Surrogate-model predictions

| Compound | Method | Remark | Result |
|---|---|---|---|
| monoclinic AlGa3N4 (010) [wurtzite (11-20)] covered by cubic DyH2 (110) | surrogate r²SCAN+rVV10 | this method failed a lab check: work of separation | separation work 1.73 J m-2 |
| cubic RbBr (100) covered by monoclinic LiTa3O8 (110) | surrogate r²SCAN+rVV10 | - | separation work 0.27 J m-2 |
| cubic LaP (100) covered by cubic NaF (100) | surrogate r²SCAN+rVV10 | - | separation work 0.38 J m-2 |
| orthorhombic Hf3AlN (010) covered by cubic TmIn3 (110) | surrogate r²SCAN+rVV10 | - | separation work 3.3 J m-2 |
| orthorhombic Sr2Ge (010) covered by cubic Ag (110) | surrogate r²SCAN+rVV10 | this method failed a lab check: work of separation | separation work 1.7 J m-2 |
| cubic PdAs2 (110) covered by cubic NbRh3 (100) | surrogate r²SCAN+rVV10 | - | separation work 3.24 J m-2 |
| cubic YPt3 (110) covered by cubic HfB12 (110) | surrogate r²SCAN+rVV10 | - | separation work 5.21 J m-2 |
| rhombohedral SrCN2 (01-12) covered by tetragonal TaP (001) | surrogate r²SCAN+rVV10 | this method failed a lab check: work of separation | separation work 1.58 J m-2 |
| monoclinic Al2O3 (100) covered by orthorhombic PdSi (011) | surrogate r²SCAN+rVV10 | this method failed a lab check: work of separation | separation work 0.41 J m-2 |
| monoclinic ZnAs2 (100) covered by orthorhombic CrB4 (101) | surrogate r²SCAN+rVV10 | this method failed a lab check: work of separation | separation work 1.38 J m-2 |
| hexagonal Ti (10-11) covered by cubic Ti2C (111) | surrogate r²SCAN+rVV10 | - | separation work 5.18 J m-2 |
| hexagonal K3As (0001) covered by hexagonal WSe2 (0001) | surrogate r²SCAN+rVV10 | - | separation work 0.42 J m-2 |
| tetragonal GeO2 (100) covered by tetragonal SrGa4 (101) | surrogate r²SCAN+rVV10 | this method failed a lab check: work of separation | separation work 1.14 J m-2 |
| SiC (10−10) (4H type)–Hf (0001) interface | surrogate r²SCAN+rVV10 | this method failed its lab check | ideal work of separation (W_sep) 4.21 J m-2 |
| cubic Ag (100) covered by hexagonal Cd (0001) | surrogate r²SCAN+rVV10 | - | separation work 1.62 J m-2 |
| cubic GaSb (110) covered by trigonal GeO2 (10-11) | surrogate r²SCAN+rVV10 | - | separation work 0.94 J m-2 |